Values estimated by a neural network (not calculations).

[ML-r²SCAN+rVV10] tetragonal TaTe4 (100)/wurtz-stannite Cu2CdSiSe4 (010) interface (remark: this method failed a lab check): separation work = 0.3 J/m2
[ML-r²SCAN+rVV10] cubic SrTiO3 (110)/cubic TiN (100) interface (remark: this method failed a lab check): separation work = 1.4 J/m2
[ML-r²SCAN+rVV10] trigonal MgCl2 (0001)/tetragonal Ga2AsP (100) [zincblende (110)] interface (remark: this method failed a lab check): separation work = 0.2 J/m2
[ML-r²SCAN+rVV10] fcc Ag (100)/rhombohedral Bi2Se3 (0001) interface (remark: this method failed a lab check): separation work = 0.8 J/m2
[ML-r²SCAN+rVV10] Fm-3m NbN(100) on R-3c Al2O3(01-12), fit 2 (remark: this method failed a lab check): separation work = 1.5 J/m2
[ML-r²SCAN+rVV10] orthorhombic RuSb2 (110)/BGaO3 (10-11) [R-3] interface (remark: this method failed a lab check): separation work = 0.6 J/m2
[ML-r²SCAN+rVV10] hexagonal MoS2 (0001)/half-Heusler TaRuSb (110) interface, lattice match 2 (remark: this method failed a lab check): separation work = 0.9 J/m2
[ML-r²SCAN+rVV10] I41/amd MoB(001) on Ama2 Sr2SnS4(100) (remark: this method failed a lab check): separation work = 0.9 J/m2
[ML-r²SCAN+rVV10] orthorhombic V3B4 (110)/hexagonal MoTe2 (0001) interface (remark: this method failed a lab check): separation work = 1.0 J/m2
[ML-r²SCAN+rVV10] orthorhombic TiSi (110)/trigonal Si3N4 (10-10) interface (remark: this method failed a lab check): separation work = 2.5 J/m2
[ML-r²SCAN+rVV10] Cmcm Sr3Sn2O7(100) on I41/a SrWO4(001) (remark: this method failed a lab check): separation work = 1.0 J/m2
[ML-r²SCAN+rVV10] Cmcm TiSi2(010) on P-3m1 MgCl2(0001) (remark: this method failed a lab check): separation work = 0.3 J/m2